All results below come from a machine-learned surrogate that estimates what the named method would give; none is a calculation or measurement. Some random noise has been added.

Evaluating the work of separation for the NiAl(110)-on-LaScO3(100) (orthorhombic perovskite structure) interface carrying 8.7 atoms/nm² of Mn (remark: not checked against measurements) with estimated r2SCAN gives 1.5 J/m².
Estimated relaxed interfacial work of separation for the RuAl(110)/ζ-Fe2N-type W2C(101) interface with an amount of F equivalent to 3/4 ML (remark: not checked against measurements) (estimated r2SCAN): 0.56 J/m².
According to estimated r2SCAN+rVV10, the relaxed work of separation for Sn(100) on zircon-type ZrSiO4(101) with N at 5.7 atoms per nm² trapped beneath the film (remark: this method failed a lab check: a work of adhesion's change between two substrates) equals 1.6 J/m².
Next is a film of Sn(100) on wolframite-type ZnWO4(010) with 4.4 atoms/nm² of Cr at the interface (remark: not checked against measurements), where estimated r2SCAN puts the work of separation at 0.4 J/m².
The short answer is that the estimated r2SCAN+rVV10 impurity-modified work of separation for the CuAu(101)/Zr-ended aluminium diboride-type ZrB2(0001) interface with C impurities at 7.7e14 cm⁻² (remark: this method has passed no lab check, and failed one on pairs that react) is 2.7 J/m².
Estimated r2SCAN+rVV10 predicts the work of adhesion (energy per area to part the interface into relaxed surfaces, leaving the impurity where the energy is lower) for Mo(110)/orthorhombic perovskite-type LaScO3(010) with an amount of B equivalent to 1 ML between film and substrate (remark: this method failed a lab check: a work of adhesion's change between two substrates) to be 2.41 J/m2.
In this work, the work of adhesion (energy per area to part the interface into relaxed surfaces, leaving the impurity where the energy is lower) for an interface holding O at a dose of 1.3e15 cm^-2 between Al(111) and TiSi-ended Mn5Si3-type Ti5Si3(0001) (remark: not checked against measurements) at the estimated r2SCAN level is 1.51 J/m2.
In the estimated r2SCAN+rVV10 description of Sn(100) on Sc-ended aluminium diboride-type ScB2(0001) with H impurities at 1.1e15 cm⁻² between them (remark: this method has passed no lab check, and failed one on pairs that react), the interfacial work of separation is 1.1 J/m².
For the Cu(001)/ruthenium diboride-type RuB2(110) junction incorporating 10.2 Mg atoms per square nanometre (remark: this method has passed no lab check, and failed one on pairs that react), the estimated r2SCAN+rVV10 interfacial work of separation is about 2.8 J/m².
Entry for the Cr(110)/B-ended ScB2(11-21) (aluminium diboride structure) stack with Si at a coverage of 0.57 ML between the layers (remark: not checked against measurements): estimated r2SCAN work of separation after relaxation = 3.1 J/m².
The entry for a layer of Pt3Sn(111) on a substrate of V-ended VB2(0001) (aluminium diboride structure) with 3.0e14 atoms/cm² of N sandwiched between them (remark: not checked against measurements) records the estimated r2SCAN work of separation (relaxed separated slabs minus the joined interface, per unit area, with the impurity on its preferred side) as 2.9 J/m².
In this work, the relaxed work of separation (impurity left on the energetically preferred surface) for the Pb(111)/B-ended aluminium diboride-type ZrB2(0001) interface with O at a coverage of 1.29 ML (remark: this method has passed no lab check, and failed one on pairs that react) at the estimated r2SCAN+rVV10 level is 0.8 J/m2.
With the estimated r2SCAN+rVV10 functional, the relaxed work of separation (impurity left on the energetically preferred surface) for a layer of NiAl(110) on a substrate of K-ended cubic perovskite-type KMgF3(001) with 4.2 atoms of Cl per square nanometre sandwiched between them (remark: this method failed a lab check: a work of adhesion's change between two substrates) works out to 0.34 J/m².
Applied to an interface holding N at 0.17 monolayer coverage between Ga(010) and ZrO2(110) (polar orthorhombic hafnia structure) (remark: not checked against measurements), estimated r2SCAN gives the interfacial work of separation (both surfaces relaxed, impurity retained by the one that binds it more strongly) as 1.0 J/m².
Q: What is the estimated r2SCAN+rVV10 separation energy per unit area (after relaxation, impurity kept on the side that minimizes the energy) for TiN(001) in contact with BaO-ended BaTiO3(001) (cubic perovskite structure) across an interface containing 8.8 C atoms per square nanometre (remark: this method failed a lab check: a work of adhesion's change between two substrates)? A: about 0.7 J/m².
Going by estimated r2SCAN+rVV10, the film-substrate work of separation (including relaxation, with the impurity remaining on the surface where it is more stable) for the TiAl(101)/HfO2(101) (tetragonal zirconia structure) boundary decorated with a sheet density of 1.3e15 P atoms per cm² (remark: this method failed a lab check: a work of adhesion's change between two substrates) should be 0.5 J/m².
This section concerns an overlayer of Sn(100) on C54-type TiSi2(001) with 11.1 atoms of Cl per square nanometre at the buried interface (remark: this method has passed no lab check, and failed one on pairs that react), whose work of separation in estimated r2SCAN+rVV10 is 0.8 J/m².
[estimated r2SCAN] The work of separation after relaxation for HfO2(111) (baddeleyite structure) covered first with 2.1 atoms of B per square nanometre and then with Co(0001) (remark: not checked against measurements) is 1.6 J/m².
